Machine-learning estimates, not calculations

| compound | functional | remark | ideal work of separation [J m⁻²] |
|---|---|---|---|
| tetragonal CsAgO(101) covered by hexagonal InGaO3(0001) | ML-estimated r²SCAN+rVV10 | - | 1.3 |
| hexagonal YSF(10-10) covered by tetragonal AuBr(001) | ML-estimated r²SCAN+rVV10 | - | 0.1 |
| P4/mmm CuAu(110) on P63/mmc ScTe(10-13) | ML-estimated r²SCAN+rVV10 | - | 2.2 |
| I41md NbP(001) on F-43m LiZnP(110) | ML-estimated r²SCAN+rVV10 | this method failed a lab check: work of separation | 2.4 |
| cubic LaPd3(100) covered by monoclinic CoGe(100) | ML-estimated r²SCAN+rVV10 | - | 3.3 |
| cubic Mo(110) covered by tetragonal PdHg(101) | ML-estimated r²SCAN+rVV10 | - | 3.4 |
| trigonal CaMg2As2(10-11) covered by tetragonal MnGa(001) | ML-estimated r²SCAN+rVV10 | this method failed a lab check: work of separation | 1.4 |
| cubic BAs(100) covered by tetragonal AgInTe2(001) | ML-estimated r²SCAN+rVV10 | - | 1.3 |